Q: What does ML-r2SCAN with HSE06's shift give for non-crystalline Si–Ti–B–O (17.7 at.% Si, 9 at.% Ti, 8 at.% B and 65.3 at.% O) (remark: a learned potential made the glass; this method failed a lab check)?
A: The estimated Tauc gap is 4.8 eV.